A fitted model's guesses.

Mn3 Pd13 Sr3 V1 (No. 19) was studied in ML-r2SCAN, where its elastic constant C66 equals 48 GPa.